Predictions of a model fitted to DFT for real and hypothetical materials:

## KCuSe (P63/mmc, hexagonal), (20-21) face
ML-r²SCAN results
specific surface energy: 0.4 J m⁻²